Machine-learning estimates, not calculations

{"compound": "bixbyite In2O3", "system": "S atom occupying an O lattice site next to an O vacancy", "method": "surrogate HSE06", "E_bind (S_O^{••} + V_O^{••} → (S_O-V_O)^{••••}, positive = bound) [eV]": -0.64}
{"compound": "4H-SiC", "system": "Cl atom occupying a C lattice site next to a S atom occupying a C lattice site", "method": "surrogate HSE06", "E_bind (neutral pair from neutral constituents, positive = bound) [eV]": 0.72}